Machine-learning estimates, not calculations

{"formula": "Pn-3m Cu2O(111) on P4/nmm BaHCl(001)", "xc": "ML-estimated r²SCAN+rVV10", "W_sep [J m⁻²]": 0.71}